Values estimated by a neural network for real and hypothetical materials (not first-principles results).

When AlTaCrRh (space group P4mm, no. 99) is calculated with ML-r2SCAN, the mean interband ε″ (800–2500 nm) is 28.5. When ScRh2Zn (space group Fm-3m) is calculated with ML-r2SCAN, the mean interband ε″ (800–2500 nm) is 28.2.